ReB8 (I4/mmm); ML-r2SCAN; bulk elastic modulus: 277 GPa
Rh6VO4(AsO4)5 (Imm2); ML-r2SCAN; bulk elastic modulus: 130 GPa
monoclinic YGe2O6 (C2/m); ML-r2SCAN+rVV10; bulk elastic modulus: 165 GPa
Y9W4O26 (C2/m); ML-r2SCAN+U; bulk elastic modulus: 161 GPa
monoclinic ZrY5P6 (C2/m); ML-r2SCAN; bulk elastic modulus: 99 GPa
orthorhombic AuSc3SiS7 (Cmc21); ML-r2SCAN; bulk elastic modulus: 67 GPa
Rh3ZnZr5 (P-4m2); ML-r2SCAN; bulk elastic modulus: 145 GPa
monoclinic Sn4Ga2AlY18As2C3 (Cm); ML-r2SCAN; bulk elastic modulus: 69 GPa
orthorhombic Pb2K2Te3 (Pnma); ML-r2SCAN+rVV10; bulk elastic modulus: 20.8 GPa
triclinic Mg8Sr7TcO32 (P1); ML-r2SCAN; bulk elastic modulus: 81 GPa
cubic OsGdRa2O6 (Fm-3m); ML-r2SCAN+rVV10; bulk elastic modulus: 153 GPa
KLiCr2In3Cl12 (P1); ML-r2SCAN+rVV10; bulk elastic modulus: 16.8 GPa